Estimates, from a fitted model

# ML-estimated static dielectric constant
BaSiSnO5 11.4
Ba2Tc2Ge2PdO11 11.5
EuO0.6S0.4 19.2
TlFeS2O8 10.5
ZnHfN2 32.4
Li14As2(N2O)3 9.8
thulium vanadium oxide (TmV2O5) 15.8
magnesium gallium phosphide (Mg3GaP3) 14.2
MgCo2Te4 19.6
SbF5 4.89
zinc zirconium niobium oxide (ZnZrNb2O8) 26.1
GaCl3O6 6.0
YSr2SbO6 16.1
BaMnMo2O8 10.9
AsH6ClO4 5.5
vanadium gallium oxide (VGaO4) 10.5